A machine-learned model estimated all of the following values to approximate the stated functional; they are not calculations or measurements. Some random noise has been added.

With the ML-predicted HSE functional, the binding energy E<sub>b</sub> (positive = bound) for neutral defects for the tantalum–boron complex (Ta<sub>B</sub>–B<sub>i</sub>) in B1 N1 (#216) works out to about -0.09 eV.
Estimated binding energy (neutral pair from neutral constituents, energy released on pairing) for the As-Cu pair (As_{Sn}–Cu_{Sn}) in rutile SnO2 (ML-predicted HSE): about 2.6 eV.
ML-predicted r²SCAN predicts the film-substrate work of separation (including relaxation, with the impurity remaining on the surface where it is more stable) for an overlayer of Pd(111) on ZrO2(101) (tetragonal zirconia type) with fluorine impurities at 6.6e14 cm⁻² at the buried interface (remark: not checked against measurements) to be 1.1 J/m^2.
For the Pt–Zr complex (Ptᵢ–Zrᵢ) in zincblende SiGe (alloy in an ordered configuration), the binding energy Eb (isolated defects minus complex) for neutral pair from neutral constituents expected from ML-predicted HSE is 0.8 eV.
The table lists the ML-predicted r²SCAN bulk-to-interface transfer energy (dopant energy at the best interface site minus that in the semiconductor) for interstitial gold where V3Ge meets Si(100) (remark: an idealized interface) as -2.97 eV.
ML-predicted r²SCAN+rVV10 relaxed work of separation (cost per unit area of detaching the film, with the impurity on the more favourable face) for Ag(111) on rutile-structured IrO2(100) with carbon at an areal density of 4.2 nm^-2 where the two meet (remark: this method has passed no lab check, and failed one on pairs that react): 1.35 J/m^2.
Note on a nearest-neighbor N_{S}–Zrᵢ pair in 2H-MoS₂ (P6₃/mmc): binding energy (positive if they attract) (between neutral defects) with ML-predicted HSE is 2.66 eV.
The short answer is that the ML-predicted HSE interstitial trapping energy (energy before capture minus energy after, neutral charge states throughout) for an extra tungsten atom between lattice sites bound to a single SbV defect in diamond cubic Si (Fd-3m, #227) is 3.1 eV.
Turning to copper at an interstitial site at the interface of Hf2Ni on Si(100) (remark: an idealized interface), the ML-predicted r²SCAN energy of segregation (dopant at the optimal interface site minus dopant in the semiconductor) amounts to -1.46 eV.
Question: For carbon substituting for Si at the interface between HfZn2 and Si(110) (remark: an idealized interface), what is the dopant segregation energy (best interface site relative to the semiconductor interior, negative if the interface is preferred) in ML-predicted r²SCAN? Answer: -0.61 eV.
Within the ML-predicted HSE approximation, the binding energy Eb (> 0 is attractive) for neutral defects for the C-Si pair (C(Hf)–Si(O)) in HfO4Zr (Pc, #7, compositionally ordered alloy) takes the value about 3.28 eV.
As for RuAl(110) bonded to rutile-structured IrO2(110) with hydrogen at a dose of 6.7e14 cm^-2 in between (remark: this method has passed no lab check, and failed one on pairs that react), the relaxed separation work with ML-predicted r²SCAN+rVV10 comes out at 2.0 J/m^2.
Density functional theory with ML-predicted r²SCAN puts the bulk-to-interface transfer energy (dopant energy at the best interface site minus that in the semiconductor) for a single platinum interstitial at the junction of Nb5Si3 and SiGe(100) (remark: an idealized interface) at -2.1 eV.
